Machine-learning estimates for possibly hypothetical materials.

Calculations on rhombohedral Pd7Gd3Ge2 [R-3m] with ML-r2SCAN yield a plasma frequency of 3.3 eV.
With ML-r2SCAN, we obtain for orthorhombic IrRh2Sm [Pmc21] a plasma frequency of 3.2 eV.
With ML-r2SCAN, we obtain for ScTeSn [P63/mmc] a plasma frequency of 3.6 eV.
With ML-r2SCAN+rVV10, we obtain for cubic Cd2As [Fm-3m] a plasma frequency of 5.7 eV.
With ML-r2SCAN+U, we obtain for MnRh2TeO8 [P2/m] a plasma frequency of 1.4 eV.
With ML-r2SCAN, we obtain for orthorhombic Sn3AuNi4 [Pmma] a plasma frequency of 4.6 eV.
With ML-r2SCAN, we obtain for Ca2Ir12P7 [P-6] a plasma frequency of 1.8 eV.
With ML-r2SCAN, we obtain for orthorhombic Co2AsSb [Pmn21] a plasma frequency of 3.1 eV.
Calculations on hexagonal Fe2Sc3Sr2Ba3O15 [P63/mmc] with ML-r2SCAN yield a plasma frequency of 1.0 eV.
With ML-r2SCAN, we obtain for tetragonal Pd2Ni2Ca [P4/nmm] a plasma frequency of 3.8 eV.
With ML-r2SCAN, we obtain for Fe2CoPt [Cmm2] a plasma frequency of 5.6 eV.
With ML-r2SCAN+rVV10, we obtain for orthorhombic MnLa3N [Imma] a plasma frequency of 2.3 eV.
With ML-r2SCAN, we obtain for monoclinic Zn4Pt2La3 [C2/m] a plasma frequency of 3.7 eV.
Calculations on cubic IrFeTiMg [F-43m] with ML-r2SCAN yield a plasma frequency of 3.2 eV.
Calculations on trigonal MoV8Mn3 [P3m1] with ML-r2SCAN yield a plasma frequency of 2.3 eV.
With ML-r2SCAN, we obtain for orthorhombic Au5Pd6La [Immm] a plasma frequency of 3.9 eV.
Calculations on tetragonal Ni3MnCa2Ge4 [P-4m2] with ML-r2SCAN yield a plasma frequency of 3.6 eV.
Calculations on tetragonal Cu3MgLa2P4 [P-4m2] with ML-r2SCAN yield a plasma frequency of 3.8 eV.
With ML-r2SCAN, we obtain for orthorhombic Zr4CO [Pnc2] a plasma frequency of 2.2 eV.
Calculations on Ni12AlGe3 [P4/mmm] with ML-r2SCAN yield a plasma frequency of 1.9 eV.
With ML-r2SCAN, we obtain for cubic InHo [Pm-3m] a plasma frequency of 4.2 eV.
Calculations on monoclinic Cu2Zn16Mg3Tb3 [C2] with ML-r2SCAN yield a plasma frequency of 3.9 eV.
Calculations on hexagonal In2RhLa6 [P-62m] with ML-r2SCAN yield a plasma frequency of 2.1 eV.
With ML-r2SCAN, we obtain for tetragonal Ni2Ge [I4/mmm] a plasma frequency of 6.3 eV.